Estimates from a network trained on simulations for real and hypothetical materials

AuPd5V2 (space group No. 55)
functional: ML-PBEsol + spin-orbit coupling
ρ(300 K): 50 micro-ohm cm